Machine-learning estimates, not calculations

{"formula": "Pm-3m ScRh3(100) on P6/mmm NbB2(11-20)", "xc": "surrogate r2SCAN+rVV10", "interface separation energy [J m⁻²]": 4.87}
{"formula": "orthorhombic Cu3Al (001)/orthorhombic Zr3AlN (021) interface", "xc": "surrogate r2SCAN+rVV10", "interface separation energy [J m⁻²]": 3.36}
{"formula": "cubic Ta (100)/tetragonal BaTiO3 (100) interface", "xc": "surrogate r2SCAN+rVV10", "remark": "this method failed a lab check: work of separation", "interface separation energy [J m⁻²]": 3.03}
{"formula": "cubic NdTe (100)/cubic CdSe (110) interface", "xc": "surrogate r2SCAN+rVV10", "remark": "this method failed a lab check: work of separation", "interface separation energy [J m⁻²]": 0.74}
{"formula": "cubic Ir3Ge7 (100)/cubic ScPd3 (100) interface", "xc": "surrogate r2SCAN+rVV10", "interface separation energy [J m⁻²]": 2.97}
{"formula": "hexagonal Os (0001)/orthorhombic ZrGe2 (001) interface", "xc": "surrogate r2SCAN+rVV10", "interface separation energy [J m⁻²]": 3.44}
{"formula": "tetragonal Ba2ZrS4 (001)/cubic Pr2O3 (100) interface", "xc": "surrogate r2SCAN+rVV10", "interface separation energy [J m⁻²]": 0.93}
{"formula": "cubic YPt2 (100)/cubic GaAs (110) interface", "xc": "surrogate r2SCAN+rVV10", "remark": "this method failed a lab check: work of separation", "interface separation energy [J m⁻²]": 1.85}